F₈Sc₂Sr (C2/m, No. 12)
functional: ML-r²SCAN
ε∞ (r2SCAN): 2.64

FeNiO₄S (Imma, No. 74)
functional: ML-HSE06
electronic part of the relative permittivity (εel): 3.78

AcBa₂F₈Rb (I4̄m2, No. 119)
functional: ML-r²SCAN
electronic part of the relative permittivity (εel): 2.23

CaO₂Sr (P4/mmm, No. 123)
functional: ML-PBEsol+U
electronic part of the relative permittivity (εel): 3.82

Hf(CN₂)₂ (hafnium carbodiimide) (Fddd, No. 70)
functional: ML-r²SCAN
electronic part of the relative permittivity (εel): 5.51

Cu₃F₄NbO₄ (P3̄, No. 147)
functional: ML-PBEsol+U
electronic part of the relative permittivity (εel): 6.88

BiO(NO3) (P21/m)
functional: ML-r²SCAN
ε∞ (r2SCAN): 4.04

AsK (P2₁/c, No. 14)
functional: ML-r²SCAN
electronic part of the relative permittivity (εel): 6.36

TlVP2Se6 (P1)
functional: ML-HSE06
electronic part of the relative permittivity (εel): 7.34

MoCr11Si24 (F222)
functional: ML-r²SCAN
ε∞ (r2SCAN): 28.2

LiNbRb₂S₄ (Fddd, No. 70)
functional: ML-HSE06
electronic part of the relative permittivity (εel): 3.51

As₅B₈P₂Sb (Pm, No. 6)
functional: ML-r²SCANh
electronic part of the relative permittivity (εel): 9.0